Surrogate-model predictions

ML-r2SCAN+rVV10 run on tetragonal W₂B (001)/cubic Fe (110) junction finished: W_sep = 5.72 J/m²
ML-r2SCAN+rVV10 run on orthorhombic BaCu₂S₂ (101)/rhombohedral TlBiTe₂ (0001) junction finished: W_sep = 0.5 J/m²
ML-r2SCAN+rVV10 run on cubic Ag (110)/cubic InP (111)A junction (remark: this method failed a lab check: work of separation) finished: W_sep = 1.52 J/m²
ML-r2SCAN+rVV10 run on cubic Mo₃Si (110)/orthorhombic Al₂TiO₅ (010) junction (remark: this method failed a lab check: work of separation) finished: W_sep = 1.83 J/m²
ML-r2SCAN+rVV10 run on cubic YMg (100)/orthorhombic HfSi₂ (001) junction finished: W_sep = 2.8 J/m²
ML-r2SCAN+rVV10 run on tetragonal ZrO₂ (101)/orthorhombic FeSe₂ (010) junction finished: W_sep = 0.49 J/m²
ML-r2SCAN+rVV10 run on PbF₂ (111) with a Cr (110) overlayer (remark: this method failed a lab check: a work of adhesion's change between two substrates) finished: W_sep = 1.3 J/m²
ML-r2SCAN+rVV10 run on cubic YbHg (110)/cubic ZrB₁₂ (110) junction finished: W_sep = 2.91 J/m²
ML-r2SCAN+rVV10 run on cubic TmIn₃ (100)/cubic Cu (111) junction finished: W_sep = 2.48 J/m²
ML-r2SCAN+rVV10 run on cubic Pd (111)/cubic NbRh₃ (100) junction finished: W_sep = 5.07 J/m²
ML-r2SCAN+rVV10 run on hexagonal Hf₅Ge₃ (0001)/orthorhombic YCuS₂ (001) junction (remark: this method failed a lab check: work of separation) finished: W_sep = 1.5 J/m²
ML-r2SCAN+rVV10 run on Fm-3m YB12(110) on P-6m2 TaN(10-10) finished: W_sep = 2.83 J/m²
ML-r2SCAN+rVV10 run on P4/mmm NbIr(101) on P63/mmc Li3As(0001) (remark: this method failed a lab check: work of separation) finished: W_sep = 1.5 J/m²
ML-r2SCAN+rVV10 run on cubic PrH₂ (111)/orthorhombic BaCl₂ (001) junction (remark: this method failed a lab check: work of separation) finished: W_sep = 0.41 J/m²
ML-r2SCAN+rVV10 run on tetragonal Mo₂B (211)/tetragonal Pt₂Si (112) junction finished: W_sep = 3.82 J/m²
ML-r2SCAN+rVV10 run on Fm-3m Co(111) on F-43m TiPtGe(110) (remark: this method failed a lab check: work of separation) finished: W_sep = 4.02 J/m²